At the ML-r²SCAN+rVV10 level, C₉H₁₁FCuN₆ (#31) shows a stiffness coefficient c11 of 31 GPa.
At the ML-r2SCAN level, Er₃Pd₈P₄ (#225) shows a stiffness coefficient c11 of 209 GPa.
According to ML-r²SCAN+rVV10, C₅H₄MnO₄ (#92) has a stiffness coefficient c11 of 42 GPa.
According to ML-r2SCAN, YIr₇ (#225) has a stiffness coefficient c11 of 486 GPa.